Compound; Space group; Method; Result
CoSc₆HfP₄; No. 189; ML-DFT (r2SCAN); Pugh's ratio B/G 1.67
BaRh2Al9; I41/amd; ML-DFT (r2SCAN); largest intraband plasma frequency 3.33 eV